Properties predicted by machine learning for known or invented materials

ZnBe₃Te₄ (P4̄3m, cubic), substitutional chromium on the zinc site
functional: ML-r²SCAN with HSE06 band edges
remark: further charges may be stable
transition level ε(0/-1) measured down from the CBM: 1.31 eV

Sr₂BiSbO₆ (C2/m, monoclinic), oxygen-site vacancy
functional: ML-DD-RSH-CAM
remark: further charges may be stable
transition level ε(0/-1) measured down from the CBM: 0.53 eV

AlN (Fm-3m), Ti on Al's site
functional: ML-r²SCAN with HSE06 band edges
remark: further charges may be stable
transition level ε(0/-1) measured down from the CBM: 2.14 eV

Li2Cu4S3 (C2/m), S vacancy
functional: ML-r²SCAN with HSE06 band edges
remark: further charges may be stable
transition level ε(0/-1) measured down from the CBM: 0.16 eV